## Li$_{3}$Y$_{6}$Ge$_{2}$RhS$_{16}$ (011) (space group P-1, no. 2), from the bulk band edges
ML-DFT-r2SCAN results
ionization potential: 5.8 eV

## glassy Sn$_{25}$Ge$_{27}$As$_{18}$Se$_{30}$
ML-DFT-r2SCAN results
remark: a learned potential made the glass
dielectric constant κ (static): 29